Approximate values from a learned model

Calculations on the (0 0 1) face of Ba$_{2}$UO$_{2}$(SbO$_{4}$)$_{2}$ (P$\bar{1}$, #2) with ML-r2SCAN meta-GGA yield a filled surface-state level above E$_{v}$ of 0.285 eV. Calculations on LiRbZnS$_{2}$ (I$\bar{4}$m2, #119) with ML-r2SCAN shifted to the HSE06 gap yield a long-wavelength index of refraction of 2.05. Calculations on MgGe$_{9}$H$_{18}$C$_{9}$O$_{6}$ (P$\bar{3}$, #147) with ML-r2SCAN+rVV10 shifted to the HSE06 gap yield a direct absorption onset at α = 10 μm⁻¹ of 4.74 eV. With ML-r2SCAN+U+rVV10 shifted to the HSE06 gap, we obtain for KVBr$_{3}$Cl (I$\bar{4}$, #82) an ideal PCE at 0.5 μm absorber thickness (direct transitions only) of 5.4 %. With ML-r2SCAN meta-GGA, we obtain for AgTi$_{4}$S$_{8}$ (R$\bar{3}$m, #166) a net magnetization of 0.002 Bohr magnetons per atom. With ML-r2SCAN shifted to the HSE06 gap, we obtain for LaTa$_{3}$O$_{9}$ (P2$_{1}$/m, #11) a birefringence in the long-wavelength limit of 0.077. With ML-r2SCAN+U, we obtain for La$_{2}$MnSO$_{6}$ (I4/m, #87) a m$_{e}$* along c of 1.17 mₑ. With ML-r2SCAN meta-GGA, we obtain for ordered Sr$_{2}$Ge$_{0.5}$Si$_{0.5}$ (R$\bar{3}$m, #166) a r2SCAN band gap before spin-orbit correction of 0.60 eV. Calculations on KBrF$_{2}$ (R$\bar{3}$m, #166) with ML-r2SCAN shifted to the HSE06 gap yield an absorption coefficient at 589 nm from direct transitions of 0.0 per μm. Calculations on CsMgCd$_{3}$N$_{3}$ (Pmm2, #25) with ML-r2SCAN+rVV10 shifted to the HSE06 gap yield a birefringence in the long-wavelength limit of 0.130. Calculations on AlGaMo$_{6}$N$_{10}$ (C2/m, #12) with ML-r2SCAN meta-GGA yield a magnetization of 0.006 T. With ML-r2SCAN meta-GGA, we obtain for Ga$_{4}$Cu$_{3}$Ag$_{21}$P$_{8}$ (P$\bar{6}$2m, #189) a hyperbolic bandwidth of 0.000 eV.